Machine-learning estimates (not first-principles results)

According to ML-r2SCAN meta-GGA, ordered IrGa0.5Al0.5 in Pmmn, no. 59 has a hyperbolic bandwidth of 0.000 eV.
At the ML-r2SCAN meta-GGA level, Ru3 Ti2 Zr1 in P-4n2, no. 118 shows a hyperbolic bandwidth of 0.000 eV.